{"compound": "Eu4U9Cd2O27", "space_group": "P4/mmm", "method": "ML-r²SCAN", "hydrostatic bulk modulus [GPa]": 162}
{"compound": "AgZn4Ge4", "space_group": "I4/mmm", "method": "ML-r²SCAN", "hydrostatic bulk modulus [GPa]": 75}
{"compound": "In6Se7", "space_group": "P2_1/m", "method": "ML-r²SCAN", "hydrostatic bulk modulus [GPa]": 38}
{"compound": "Ba2Sb2Au3", "space_group": "R3m", "method": "ML-r²SCAN+rVV10", "hydrostatic bulk modulus [GPa]": 48}
{"compound": "AuW4", "space_group": "I4/m", "method": "ML-r²SCAN", "hydrostatic bulk modulus [GPa]": 287}
{"compound": "MnFe3(AsO4)4", "space_group": "Pm", "method": "ML-r²SCAN+U", "hydrostatic bulk modulus [GPa]": 56}
{"compound": "CaNi2SiAs", "space_group": "I4mm", "method": "ML-r²SCAN", "hydrostatic bulk modulus [GPa]": 108}
{"compound": "Hf3Fe2CuGa3", "space_group": "P-62m", "method": "ML-r²SCAN", "hydrostatic bulk modulus [GPa]": 139}
{"compound": "Ta4AlGeN2", "space_group": "P-6m2", "method": "ML-r²SCAN", "hydrostatic bulk modulus [GPa]": 221}
{"compound": "Yb2RuB6", "space_group": "Pbam", "method": "ML-r²SCAN", "hydrostatic bulk modulus [GPa]": 201}
{"compound": "Tm2Ta2C3", "space_group": "C2/m", "method": "ML-r²SCAN", "hydrostatic bulk modulus [GPa]": 169}
{"compound": "MgHf2Sn4", "space_group": "R-3m", "method": "ML-r²SCAN", "hydrostatic bulk modulus [GPa]": 73}
{"compound": "C12H14CoLiBr10O2", "space_group": "R3", "method": "ML-r²SCAN+rVV10", "hydrostatic bulk modulus [GPa]": 12}
{"compound": "Ca2CuIn", "space_group": "P4/mmm", "method": "ML-r²SCAN", "hydrostatic bulk modulus [GPa]": 40}
{"compound": "SrRh2Se4", "space_group": "Fd-3m", "method": "ML-r²SCAN", "hydrostatic bulk modulus [GPa]": 81}
{"compound": "Ba2YSb", "space_group": "P4/mmm", "method": "ML-r²SCAN", "hydrostatic bulk modulus [GPa]": 28}